Values estimated by a neural network (not simulated directly)

We ran ML-r2SCAN+rVV10 on In0.7Ga0.14Sn0.09Al0.07O1.55 glass (remark: a learned potential made the glass) and found that its formation energy is -1.90 eV/atom.
When the amorphous zirconia–crystalline Ni3Pt interface, interfacial oxygen 2 nm⁻² is calculated with ML-r²SCAN (remark: a learned potential made the glass; this method failed a lab check), the effective work function is 5.01 eV.
When the amorphous hafnium silicate–largely disordered HfAl interface is calculated with ML-r²SCAN (remark: a learned potential made the glass; this method failed a lab check), the effective work function is 3.90 eV.
We ran an ML model of a dielectric-dependent hybrid with spin–orbit coupling on BaTiO3/Ba0.5Ca0.5SnO3 on Ba0.5Sr0.5TiO3(001) (remark: this method failed a lab check) and found that its electron barrier from the first layer into the second is 0.11 eV.